Machine-learning estimates, not calculations

{"compound": "m-HfO2", "system": "defect pair of Ag substituting for Hf and In substituting for Hf", "method": "ML-predicted HSE", "remark": "shallow levels aren't counted", "(-3/-4) level relative to the valence band maximum [eV]": 2.33}